Surrogate-model predictions

cubic LuS (100) on a B2 PrMg (100) substrate by estimated r²SCAN+rVV10 -> work of interfacial separation 1.8 J/m²
bcc W (110) on an ε-GaSe (0001) substrate by estimated r²SCAN+rVV10 (remark: this method failed a lab check: work of separation) -> work of interfacial separation 1 J/m²
cubic TiN (100) on a cubic ScAl3 (110) substrate by estimated r²SCAN+rVV10 -> work of interfacial separation 1.9 J/m²
hexagonal Ti5Si3 (10-10) on a monoclinic TaSb2 (001) substrate by estimated r²SCAN+rVV10 -> work of interfacial separation 3.5 J/m²
L12 VIr3 (100) on a tetragonal ZnGeP2 (100) substrate by estimated r²SCAN+rVV10 (remark: this method failed a lab check: work of separation) -> work of interfacial separation 3.6 J/m²
tetragonal WSi2 (001) on an orthorhombic Ca3VN3 (100) substrate by estimated r²SCAN+rVV10 (remark: this method failed a lab check: work of separation) -> work of interfacial separation 1.3 J/m²
tetragonal K2MgH4 (001) on a cubic SrF2 (110) substrate by estimated r²SCAN+rVV10 -> work of interfacial separation 0.6 J/m²
M'-GdTaO4 (11-1) on a monoclinic SrNb2O6 (011) substrate by estimated r²SCAN+rVV10 -> work of interfacial separation 0.9 J/m²